These calculated values have been blurred a little, so none is exact.

Next is As on Ge's site next to N on O's site in rutile GeO2 (P42/mnm) (remark: As_Ge–N_O(+4) has rearranged away from the named sites; As_Ge–N_O(+4) may not be converged), where approximate hybrid DFT (HSE06) puts the Ec − ε(+4/+1) at 2.90 eV.
The approximate r²SCAN+rVV10 W_sep for Pd(001)/MoC(10−11) is 5.0 J/m2.
With exchange and correlation described by approximate r²SCAN+rVV10 with HSE06 band edges, the CBO (film − the substrate) for I-42d CuGaTe2(110) on Fm-3m Cs2ZrCl6(110) is -0.93 eV.
Approximate DFT (r2SCAN) impurity segregation energy (interface minus bulk Si0.5Ge0.5) for Li (interstitial) at the boundary between the Si0.5Ge0.5 layer and the underlying Si(111) (0.65×10¹⁴ cm⁻²) (remark: the alloy is an ordered stand-in): 0.01 eV.
Next is the Li–vacancy complex (Li_Zn–V_Ga) in indium gallium zinc oxide (P2/m, ordered arrangement of the alloy atoms) (remark: the host may rearrange around Li_Zn–v_Ga(-1); Li_Zn–v_Ga can rearrange into a lower defect), where approximate hybrid DFT (HSE06) puts the metastable Ec − ε(-1/-2) at 0.27 eV.
Modelling interstitial Pd diffusion in elemental silicon (q=0) with approximate DFT (r2SCAN), one finds that the E_mig for 3D diffusion is about 0.3 eV.
Approximate DFT (r2SCAN) | Be in place of Ge or Si at the interface of Si0.75Ge0.25 on Si(110) (1.19×10¹⁴ per cm²) (remark: the alloy is an ordered stand-in) | impurity segregation energy (interface minus bulk Si0.75Ge0.25) | about -0.03 eV
The approximate hybrid DFT (HSE06) result for the metastable Ec − ε(+5/+4) of N on O's site next to a vacancy of Mg in MgO (Fm-3m) (remark: N_O–v_Mg(+5) may not be converged; N_O–v_Mg can rearrange into a lower defect) is 5.43 eV.
For interstitial Cu diffusion in rutile titania (q=+2, unpaired electrons: 1), approximate DFT (r2SCAN) gives the activation barrier for 3D migration (upper bound) as about 2.08 eV.
Approximate DFT (r2SCAN) predicts the impurity segregation energy (interface minus bulk In0.25Ga0.75N) for In0.25Ga0.75N on GaN(0001) with F incorporated interstitially at the interface (0.95×10¹⁴ cm⁻²) to be about 0.1 eV.
For vacancy-assisted diffusion of substitutional Al on Hf sites in monoclinic hafnium dioxide (q=-5) (remark: The guest and the vacancy have formal charges of one sign, so they may repel, and be kept together only by the definition), the approximate DFT (r2SCAN) highest transition state energy for dopant hopping is about 1.4 eV.
[approximate hybrid DFT (HSE06)] The E_mig for 3D diffusion for Sb migration by the vacancy mechanism in Si (Fd-3m, diamond-cubic, on Si's site, paired with a vacancy of Si, charge +1) is 1.23 eV.
With approximate DFT (r2SCAN), the unrelaxed work of separation for Ru3Ir on an amorphous ZrO2 substrate (remark: a learned potential made the glass) is 1.8 J/m2.
Turning to In0.75Al0.25As/InAs0.625P0.375 on In0.8125Ga0.1875As(001), the approximate HSE06 + spin-orbit coupling VBO (first layer − the second layer) amounts to -0.26 eV.
Using approximate r²SCAN with HSE06 band edges, we find that the φBp for NiAs2 on GaN(0001) (remark: this method failed its lab check) is 2.2 eV.
In this work, the VBO (film − the substrate) for Cu3TaTe4(110) [P-43m] with a Lu2O3(110) [Ia-3] overlayer at the approximate r²SCAN+rVV10 with HSE06 band edges level is about -1.89 eV.
The approximate DFT (r2SCAN) value of the Qd for Mg migration by the vacancy mechanism in Ti (P63/mmc, hcp, on Ti's site, paired with a vacancy of Ti) is about 2.54 eV.
Evaluating the Ec − ε(0/-1) for the La–Mg complex (La_Zr–Mg_Zr) in monoclinic zirconium oxide (remark: the host may rearrange around La_Zr–Mg_Zr(0); the host may rearrange around La_Zr–Mg_Zr(-1)) with approximate hybrid DFT (HSE06) gives about 4.35 eV.
